{"formula": "AgBiF5", "sg": "C2/c, #15", "xc": "ML-r2SCAN meta-GGA", "position of the strongest infrared absorption band [cm⁻¹]": 362}
{"formula": "LaNi2BiAs", "sg": "P4/nmm", "xc": "ML-r2SCAN meta-GGA", "reflectance (λ = 633 nm) [%]": 49.5}
{"formula": "Ba2Ni(PO4)2", "sg": "C2/m, #12", "case": "calculated at 300 K", "xc": "ML-r2SCAN meta-GGA", "phonon thermal diffusivity Dph [mm²/s]": 1.51}
{"formula": "VFe2Rh2", "sg": "C2/c", "xc": "ML-r2SCAN meta-GGA", "product of resistivity and electron mean free path along the least favourable axis [×10⁻¹⁶ Ω m²]": 17.0}
{"formula": "BaGa2O4", "sg": "Fd-3m, #227", "xc": "ML-r2SCAN meta-GGA", "energy difference between the first and second conduction bands [eV]": 2.20}
{"formula": "Fm-3m Al(100) on C2/c SrAl4O7(100)", "xc": "ML-r2SCAN+rVV10", "interface dipole potential [eV]": 1.97}
{"formula": "Si4Se3", "sg": "P2/m, #10", "xc": "ML-r2SCAN+rVV10", "volume per atom [Å^3/atom]": 23.8}
{"formula": "cubic TaIr3(111)/tetragonal BiOI(001)", "xc": "ML-r2SCAN+rVV10", "interface dipole potential [eV]": 1.15}